## K<sub>3</sub>Y<sub>2</sub>AcSe<sub>6</sub> [C2/m]
ML-r2SCAN+rVV10 shifted to the HSE06 gap results
refractive index at 589 nm: 2.36

## CsRb<sub>2</sub>PaO<sub>4</sub> [C2/m]
ML-r2SCAN shifted to the HSE06 gap results
refractive index at 589 nm: 1.85

## NaCuF3 [Cmcm]
ML-r2SCAN shifted to the HSE06 gap results
refractive index at 589 nm: 1.53

## Gd<sub>3</sub>HSeO<sub>4</sub> [Fmmm]
ML-r2SCAN shifted to the HSE06 gap results
refractive index at 589 nm: 2.25

## FeSc<sub>2</sub>Ti<sub>3</sub>(PO<sub>4</sub>)<sub>6</sub> [P1]
ML-r2SCAN+U shifted to the HSE06 gap results
refractive index at 589 nm: 1.86

## As3CsO12Zn4 [Pccn, #56]
ML-r2SCAN shifted to the HSE06 gap results
refractive index at 589 nm: 1.71

## C<sub>22</sub>H<sub>14</sub>Ta<sub>4</sub>O<sub>4</sub> [C2]
ML-r2SCAN+rVV10 shifted to the HSE06 gap results
refractive index at 589 nm: 2.21

## WGaF6 [R-3]
ML-r2SCAN+U shifted to the HSE06 gap results
refractive index at 589 nm: 1.59

## TcTi<sub>2</sub>O<sub>5</sub> [P-1]
ML-r2SCAN+U shifted to the HSE06 gap results
refractive index at 589 nm: 2.89

## C<sub>12</sub>H<sub>17</sub>F<sub>3</sub>O<sub>3</sub> [Pnma]
ML-r2SCAN+rVV10 shifted to the HSE06 gap results
refractive index at 589 nm: 1.60

## C6H5NO4Se [P21/c]
ML-r2SCAN+rVV10 shifted to the HSE06 gap results
refractive index at 589 nm: 1.91

## LiAu<sub>3</sub>Se<sub>2</sub> [P-3m1]
ML-r2SCAN+rVV10 shifted to the HSE06 gap results
refractive index at 589 nm: 3.65

## Sr<sub>4</sub>CaSiTe<sub>6</sub> [R-3m]
ML-r2SCAN+rVV10 shifted to the HSE06 gap results
refractive index at 589 nm: 2.90

## TlPdF<sub>4</sub> [C2/c]
ML-r2SCAN shifted to the HSE06 gap results
refractive index at 589 nm: 2.32

## GdCdB5O10 [P21/c]
ML-r2SCAN shifted to the HSE06 gap results
refractive index at 589 nm: 1.74

## HfHSCl [R3m]
ML-r2SCAN+rVV10 shifted to the HSE06 gap results
refractive index at 589 nm: 2.64